{"formula": "Ni5Ir3Pd2Rh5W5", "sg": "#156", "xc": "ML-r2SCAN, quasi-harmonic to first order", "mean linear thermal expansion coefficient at room temperature from r2SCAN [×10⁻⁶ K⁻¹]": 7.4}
{"formula": "glassy Ga0.63In0.24W0.13O1.695", "xc": "ML-r2SCAN+rVV10", "remark": "a learned potential made the glass", "Young's modulus [GPa]": 95}
{"formula": "LiZnCrF6", "sg": "P-31c", "xc": "ML-r2SCAN+U", "hole effective mass [m0]": 19.3}
{"formula": "Ca2LaGa2CuAg2", "sg": "#47", "case": "neutral La vacancy (V_La), μ_La at the La-rich limit", "xc": "ML-DFT-PBEsol", "E_form [eV]": 2.76}
{"formula": "Sr4PI5", "sg": "Immm", "xc": "ML-DFT-r2SCAN", "high-frequency dielectric constant ε∞": 3.92}
{"formula": "monolayer ZrS2 on IrO2(110)", "xc": "ML-r2SCAN+rVV10", "unrelaxed work of adhesion [J m-2]": 0.37}
{"formula": "PbAg6Au", "sg": "#123", "xc": "ML-DFT-r2SCAN", "estimated VBM–CBM gap [eV]": 0.00}
{"formula": "β-Al0.25In0.5Ga1.25O3/β-Al1.5In0.25Ga0.25O3 on β-In0.25Ga1.75O3(010)", "xc": "an ML model of a dielectric-dependent hybrid+SOC", "remark": "this method failed a lab check", "valence band offset of β-Al0.25In0.5Ga1.25O3 with respect to β-Al1.5In0.25Ga0.25O3 [eV]": 0.30}